Estimates from a network trained on simulations for known or invented materials (not simulated directly):

ML-r2SCAN+rVV10 run on R3m InGaZnO4(11-20) covered by Fm-3m Cs2PbCl6(111) (remark: this method failed a lab check) finished: work per unit area to separate the interface into two free surfaces = 0.44 J m⁻²